Estimates from a network trained on simulations for known or invented materials (not first-principles results):

ML-r2SCAN run on Ca-Mg-Al compound Ca3Mg3Al8 (Immm) finished: density = 2.26 g/cm³
ML-r²SCAN+rVV10 with HSE06 band edges run on lead oxide (PbO) (Pbcm), Al atom occupying a Pb lattice site (Al_Pb), in the growth that favours it most (remark: further charges may be stable) finished: formation energy with Fermi level at valence band top (charge +2) = -0.58 eV
ML-r2SCAN run on yttrium magnesium ruthenium silicide (Y3Mg3Ru2Si) (P-62m) finished: interband ε2 (3 eV) = 13.6
ML-r2SCAN run on La-Ga-Fe-Cu compound La2GaFeCu6 (P-3) finished: largest spin moment within a sphere = 2.78 μB
ML-r2SCAN run on KTlBa5Nb8O26 (Cm), at 300 K finished: frequency below which heat is carried (50%) = 62.4 cm-1
ML-r²SCAN+SOC run on SrLi2SiSeS3 (P1) finished: r2SCAN gap with the coupling = 3.13 eV
ML-r2SCAN run on amorphous W41Co59 (remark: a learned potential made the glass) finished: mean bond length = 2.642 Å
ML-r²SCAN+rVV10 run on PtGe2Si2S2 (C2/m), at 300 K finished: heat capacity weighted anharmonic linewidth percent of frequency = 0.72